Properties predicted by machine learning for known or invented materials (not first-principles results).

We ran ML-DFT (r2SCAN) on glassy InGeSiS (atomic ratio In:Ge:Si:S = 14:9:20:57) (remark: a learned potential made the glass) and found that its static k value is 11.
When glassy GaTeS (atomic ratio Ga:Te:S = 20:73:7) is calculated with ML-DFT (r2SCAN) (remark: a learned potential made the glass), the static k value is 27.
When glassy Si–Zn–O (28.8 at.% Si, 6.8 at.% Zn and 64.4 at.% O) is calculated with ML-DFT (r2SCAN) (remark: a learned potential made the glass), the static k value is 4.8.
When glassy Sr–La–P–Y–O–N (18.7 at.% Sr, 10.9 at.% La, 10 at.% P, 3.9 at.% Y, 37.9 at.% O and 18.7 at.% N) is calculated with ML-DFT (r2SCAN) (remark: a learned potential made the glass), the static k value is 17.